Surrogate-model predictions

{"formula": "MoN(10-10)/Na(100)", "xc": "ML-predicted r2SCAN+rVV10", "ideal work of separation [J/m²]": 1.1}
{"formula": "P63/mmc VP(10-10) on I4/mcm CoSn2(110)", "xc": "ML-predicted r2SCAN+rVV10", "ideal work of separation [J/m²]": 1.9}
{"formula": "LaCuO3(10-14)/PtIn2(110)", "xc": "ML-predicted r2SCAN+rVV10", "ideal work of separation [J/m²]": 1.98}
{"formula": "TiSi2(111) [Fddd]/HfS3(001)", "xc": "ML-predicted r2SCAN+rVV10", "remark": "this method failed a lab check: work of separation", "ideal work of separation [J/m²]": 0.39}
{"formula": "HoTe(100)/PrHg(100)", "xc": "ML-predicted r2SCAN+rVV10", "ideal work of separation [J/m²]": 1.41}
{"formula": "La(001) deposited on Sc2Si2O7(110)", "xc": "ML-predicted r2SCAN+rVV10", "remark": "this method failed a lab check: a work of adhesion's change between two substrates", "ideal work of separation [J/m²]": 1}
{"formula": "TaSi2(10-11)/Ir(111)", "xc": "ML-predicted r2SCAN+rVV10", "ideal work of separation [J/m²]": 4.82}
{"formula": "I4/mmm HfH2(101) on Pnma Pt2Ge3(001)", "xc": "ML-predicted r2SCAN+rVV10", "ideal work of separation [J/m²]": 2.38}
{"formula": "Pbcn Mo2C(101) on P63/mmc Ti(0001)", "xc": "ML-predicted r2SCAN+rVV10", "ideal work of separation [J/m²]": 5.23}
{"formula": "Im-3m Na(110) on F-43m GaN(100)", "xc": "ML-predicted r2SCAN+rVV10", "remark": "this method failed a lab check: work of separation", "ideal work of separation [J/m²]": 2.29}
{"formula": "Ni(001) on YOF(0001) (rhombohedral oxyfluoride structure)", "xc": "ML-predicted r2SCAN+rVV10", "remark": "this method failed a lab check: a work of adhesion's change between two substrates", "ideal work of separation [J/m²]": 0.67}
{"formula": "P63/mmc Ti(0001) on Fd-3m ScNi2(111)", "xc": "ML-predicted r2SCAN+rVV10", "ideal work of separation [J/m²]": 5.21}
{"formula": "V3Sn(111)/PbI2(0001) [4H polytype]", "xc": "ML-predicted r2SCAN+rVV10", "remark": "this method failed a lab check: work of separation", "ideal work of separation [J/m²]": 0.87}
{"formula": "Ni(100)/Zr2InN(10-10)", "xc": "ML-predicted r2SCAN+rVV10", "ideal work of separation [J/m²]": 2.64}
{"formula": "YPt2(111)/CdTe(100)", "xc": "ML-predicted r2SCAN+rVV10", "remark": "this method failed a lab check: work of separation", "ideal work of separation [J/m²]": 2.03}
{"formula": "P42/mnm CoF2(110) on Fddd BaAu2P4(001)", "xc": "ML-predicted r2SCAN+rVV10", "ideal work of separation [J/m²]": 0.76}
{"formula": "AgMg(110) deposited on B-terminated ZrB2(0001)", "xc": "ML-predicted r2SCAN+rVV10", "remark": "this method has passed no lab check, and failed one on pairs that react", "ideal work of separation [J/m²]": 3.25}
{"formula": "YB12(111)/WS2(0001)", "xc": "ML-predicted r2SCAN+rVV10", "remark": "this method failed a lab check: work of separation", "ideal work of separation [J/m²]": 0.54}
{"formula": "Ni3Si(100)/TiSi2(001) [Fddd]", "xc": "ML-predicted r2SCAN+rVV10", "ideal work of separation [J/m²]": 5.13}
{"formula": "P6/mmm ZrB2(0001) on R-3m Bi2Se3(0001)", "xc": "ML-predicted r2SCAN+rVV10", "remark": "this method failed a lab check: work of separation", "ideal work of separation [J/m²]": 2.83}
{"formula": "HgIn(11-20)/cubic CdSe(110)", "xc": "ML-predicted r2SCAN+rVV10", "remark": "this method failed a lab check: work of separation", "ideal work of separation [J/m²]": 0.57}
{"formula": "P63/mmc Ti2GaN(10-10) on P63/mmc Be(0001)", "xc": "ML-predicted r2SCAN+rVV10", "ideal work of separation [J/m²]": 1.97}
{"formula": "Im-3m Cs(111) on P63mc CdS(0001)B", "xc": "ML-predicted r2SCAN+rVV10", "remark": "this method failed a lab check: work of separation", "ideal work of separation [J/m²]": 1.2}
{"formula": "Na4OI2(001)/SnO2(110)", "xc": "ML-predicted r2SCAN+rVV10", "ideal work of separation [J/m²]": 0.51}